# Output of a DFT surrogate for possibly hypothetical materials

Q: What does ML-r2SCAN meta-GGA give for Ta2MoFe6 (C222)?
A: The hydrostatic bulk modulus is 200 GPa.